Machine-learning estimates, not calculations

Within estimated r2SCAN+rVV10, P63/mmc Zr2InN(0001) on F-43m CdSe(111)A (remark: this method failed a lab check: work of separation) is found to have a work of interfacial separation of 2.8 J m⁻². the AuSn (10-11)/LiI (100) interface was studied in estimated r2SCAN+rVV10 (remark: this method failed a lab check: work of separation), where its work of interfacial separation equals 0.4 J m⁻². Within estimated r2SCAN+rVV10, the SrMg₂Bi₂ (0001)/KAgO (101) interface is found to have a work of interfacial separation of 0.7 J m⁻². Pm-3m NbRh3(111) on Cmcm Y3Ge4(001) was studied in estimated r2SCAN+rVV10, where its work of interfacial separation equals 3.2 J m⁻². Within estimated r2SCAN+rVV10, the Co₂MnSi (110)/MgPd (110) interface is found to have a work of interfacial separation of 3.1 J m⁻². Within estimated r2SCAN+rVV10, P63/mmc AuSn(10-11) on Pm-3m AuZn(100) is found to have a work of interfacial separation of 2.1 J m⁻². Within estimated r2SCAN+rVV10, the Bi₂Ir₂O₇ (110)/Cu (110) interface is found to have a work of interfacial separation of 2.5 J m⁻². Within estimated r2SCAN+rVV10, R3m NiS(02-21) on Fm-3m Ba2MgWO6(110) (remark: this method failed a lab check: work of separation) is found to have a work of interfacial separation of 0.7 J m⁻². I4/mmm Pt2Si(101) on C2/m CuAl(001) was studied in estimated r2SCAN+rVV10, where its work of interfacial separation equals 2.8 J m⁻². Within estimated r2SCAN+rVV10, the CoPt (100)/CsCuO (110) interface (remark: this method failed a lab check: work of separation) is found to have a work of interfacial separation of 0.6 J m⁻². the Co₂FeAl (111)/RbBr (100) interface was studied in estimated r2SCAN+rVV10 (remark: this method failed a lab check: work of separation), where its work of interfacial separation equals 0.4 J m⁻². the TiSb₂ (110)/Ir₂P (110) interface was studied in estimated r2SCAN+rVV10, where its work of interfacial separation equals 2.7 J m⁻².